In0.6875Ga0.3125As/CdS0.25Se0.75 on InAs(001) was studied in ML-HSE06 with spin–orbit coupling, where its estimated first layer's gap equals 0.29 eV.

Within ML-HSE06 with spin–orbit coupling, the GaAsSb (Sb content 62.5%)/InAlAs (In content 25%) heterojunction (substrate: GaAs(001)) is found to have an estimated first layer's gap of 0.7 eV.

InAs/In0.25Al0.75As0.1875Sb0.8125 on Al0.75Ga0.25Sb(001) was studied in ML-HSE06 with spin–orbit coupling, where its estimated first layer's gap equals 0.21 eV.

Within ML-HSE06 with spin–orbit coupling, the Si/GeSn (Sn content 6.25%) heterojunction (substrate: Ge(110)) is found to have an estimated first layer's gap of 0.8 eV.

GaAs0.4375P0.5625/In0.375Ga0.625As0.4375P0.5625 on InAs(110) was studied in ML-HSE06 with spin–orbit coupling, where its estimated first layer's gap equals 0.27 eV.

Within ML-HSE06 with spin–orbit coupling, the InSb/InPSb (Sb content 87.5%) heterojunction (substrate: InSb(110)) is found to have an estimated first layer's gap of 0.08 eV.

Within ML-HSE06 with spin–orbit coupling, GaAs0.625Sb0.375/Al0.5Ga0.5As0.4375Sb0.5625 on InP(001) is found to have an estimated first layer's gap of 0.6 eV.

Within ML-HSE06 with spin–orbit coupling, the In<sub>0.1875</sub>Al<sub>0.125</sub>Ga<sub>0.6875</sub>As<sub>0.625</sub>P<sub>0.375</sub>/In<sub>0.0625</sub>Al<sub>0.875</sub>Ga<sub>0.0625</sub>As heterojunction (substrate: GaAs<sub>0.375</sub>Sb<sub>0.625</sub>(001)) is found to have an estimated first layer's gap of 0.9 eV.

the Sn/AlAsP (P content 56.25%) heterojunction (substrate: InAs(001)) was studied in ML-HSE06 with spin–orbit coupling, where its estimated first layer's gap equals 0.33 eV.

Within ML-HSE06 with spin–orbit coupling, the InAlP (In content 18.75%)/In<sub>0.3125</sub>Al<sub>0.3125</sub>Ga<sub>0.375</sub>As heterojunction (substrate: GaAs(110)) is found to have an estimated first layer's gap of 2.1 eV.

Within ML-HSE06 with spin–orbit coupling, the AlGaAs (Al content 43.75%)/In<sub>0.5</sub>Ga<sub>0.5</sub>As<sub>0.875</sub>P<sub>0.125</sub> heterojunction (substrate: In<sub>0.5</sub>Al<sub>0.5</sub>P(001)) is found to have an estimated first layer's gap of 1.9 eV.

Within ML-HSE06 with spin–orbit coupling, the InAsSb (Sb content 12.5%)/AlGaSb (Al content 18.75%) heterojunction (substrate: InP(001)) is found to have an estimated first layer's gap of 0.16 eV.